Estimated by a model fitted to DFT

ZrO2 (111) (Fm-3m)/ZnF2 (100) (P4_2/mnm) | surrogate r²SCAN+rVV10 | work of interfacial separation 1.65 J/m²
P63/mmc Sr(10-10) on Fm-3m ZrB12(110) | surrogate r²SCAN+rVV10 | work of interfacial separation 2.74 J/m²
PtGe2 (010) (Pnnm)/La (0001) (P6_3/mmc) | surrogate r²SCAN+rVV10 | work of interfacial separation 2.64 J/m²
LiH (100) (Fm-3m)/PtF4 (010) (Fdd2) | surrogate r²SCAN+rVV10 | work of interfacial separation 2.02 J/m²